crystal & symmetry & functional & remark & maximum zone-center phonon frequency (no LO-TO splitting) [cm^-1] \\
\hline
Sc$_7$Al$_5$Fe$_{11}$Ag & P$\bar{4}$2m, no. 111 & ML-r²SCAN & without LO-TO splitting & 342 \\
CoTeO$_3$·2H$_2$O & P2$_1$/c, no. 14 & ML-r2SCAN+U & without LO-TO splitting & 3695 \\